Q: What does ML-r²SCAN give for RuCo2Al2Sr3O12 (No. 87)?
A: The isochoric specific heat capacity (298 K) is 0.53 J/g·K.

Q: What does ML-r2SCAN+rVV10 give for SrLiBiTe3 (P21/m) (at 300 K)?
A: The heat-capacity-weighted anharmonic linewidth-to-frequency ratio in percent is 3.9.

Task: estimate the ML-r2SCAN+U+rVV10 result for VCs2Br5Cl (No. 42).
Answer: splitting of the top two valence bands 0.05 eV

Q: What does ML-r²SCAN give for ordered Ba1.5Sr1.5SiGeO7 (No. 96)?
A: The non-SOC r2SCAN band gap is 4.6 eV.

Task: estimate the ML-r2SCAN+rVV10 result for a film of hexagonal Hf5Si3(0001) on cubic Mg3NF3(100).
Answer: shortest nearest-neighbour distance across the interface 2.2 Å

Task: estimate the ML-r²SCAN result for Sr2Pt2Zn15 (R-3m).
Answer: Fermi-level density of states 0.34 per eV per atom

Q: What does ML-r²SCAN give for Pt2Ni3Zn4AlSr4 (No. 12)?
A: The Im ε_inter at ħω = 5 eV is 3.5.

Q: What does ML-r²SCAN give for TiCa8 (No. 139)?
A: The unscreened intraband plasma energy is 2.1 eV.